Surrogate-model predictions

At the ML-estimated r2SCAN+rVV10 level, a cubic BaMoO₃(110)/rock-salt InTe(100) junction shows a work of separation of 0.83 J/m².
At the ML-estimated r2SCAN+rVV10 level, an orthorhombic Cu₃Ge(001)/tetragonal SrMoO₄(101) junction (remark: this method failed a lab check: work of separation) shows a work of separation of 0.52 J/m².
At the ML-estimated r2SCAN+rVV10 level, a fcc Au(110)/monoclinic XeF₄(102̄) junction (remark: this method failed a lab check: work of separation) shows a work of separation of 0.96 J/m².
According to ML-estimated r2SCAN+rVV10, a tetragonal CuAl₂(110)/hexagonal Ta₂AlC(0001) junction has a work of separation of 4.12 J/m².
At the ML-estimated r2SCAN+rVV10 level, a cubic GaN(110)/rutile CoF₂(100) junction shows a work of separation of 2.67 J/m².
According to ML-estimated r2SCAN+rVV10, a double perovskite Ca₃WO₆(001)/monoclinic Sr₂B₂O₅(100) junction has a work of separation of 0.98 J/m².
According to ML-estimated r2SCAN+rVV10, an α-Cr₂O₃(011̄2)/rhombohedral InF₃(101̄4) junction has a work of separation of 1.63 J/m².
According to ML-estimated r2SCAN+rVV10, a tetragonal Ti₅Te₄(100)/TaN(112̄0) (P6̄m2) junction has a work of separation of 1.56 J/m².